Estimated by a model fitted to DFT

ML-estimated r2SCAN+rVV10 gives P-3m1 SiTe2(01-11) on Pa-3 FeS2(100) (remark: this method failed a lab check: work of separation) an ideal work of separation of 0.88 J/m². ML-estimated r2SCAN+rVV10 gives a film of Co2FeAl (110) [Fm-3m] on SnO (001) [P4/nmm] (remark: this method failed a lab check: work of separation) an ideal work of separation of 1.77 J/m². ML-estimated r2SCAN+rVV10 gives Fm-3m Al(111) on Fm-3m ScB12(111) an ideal work of separation of 3.56 J/m². ML-estimated r2SCAN+rVV10 gives a film of Ir (111) [Fm-3m] on V3Si (100) [Pm-3n] an ideal work of separation of 5.84 J/m². ML-estimated r2SCAN+rVV10 predicts that Fm-3m TiN(100) on Pm-3n Nb3Sn(100) has an ideal work of separation of 1.97 J/m². ML-estimated r2SCAN+rVV10 gives a film of SrZrO3 (110) [Pm-3m] on Th2N2Te (103) [I4/mmm] an ideal work of separation of 1.59 J/m². ML-estimated r2SCAN+rVV10 predicts that a film of ScGe (001) [Cmcm] on CrB (010) [Cmcm] has an ideal work of separation of 3.7 J/m². ML-estimated r2SCAN+rVV10 predicts that a film of YMg (110) [Pm-3m] on ZrNi3 (0001) [P6_3/mmc] has an ideal work of separation of 3.11 J/m². ML-estimated r2SCAN+rVV10 gives a film of Pt2Si3 (0001) [P6_3/mmc] on ThO2 (111) [Fm-3m] (remark: this method failed a lab check: work of separation) an ideal work of separation of 1.79 J/m². ML-estimated r2SCAN+rVV10 predicts that a film of Pr2O3 (110) [Ia-3] on LaGaO3 (001) [Pnma] has an ideal work of separation of 1.63 J/m². ML-estimated r2SCAN+rVV10 gives the YPO4 (100)–Pt3Sn (111) interface (remark: this method failed a lab check: a work of adhesion's change between two substrates) an ideal work of separation of 0.73 J/m². ML-estimated r2SCAN+rVV10 gives a film of La2O3 (0001) [P-3m1] on BiVO4 (110) [C2/c] an ideal work of separation of 0.9 J/m². ML-estimated r2SCAN+rVV10 gives a film of SrMg (100) [Pm-3m] on TmOI (001) [P4/nmm] (remark: this method failed a lab check: work of separation) an ideal work of separation of 0.77 J/m². ML-estimated r2SCAN+rVV10 predicts that a film of CoSi2 (111) [Fm-3m] on AgInO2 (01-12) [R-3m] (remark: this method failed a lab check: work of separation) has an ideal work of separation of 1.77 J/m². ML-estimated r2SCAN+rVV10 predicts that P63/mmc LiO(10-10) on P63mc GaN(10-10) has an ideal work of separation of 0.9 J/m². ML-estimated r2SCAN+rVV10 gives a film of Ba2ZrO4 (001) [I4/mmm] on BiInO3 (110) [Pna2_1] an ideal work of separation of 0.96 J/m².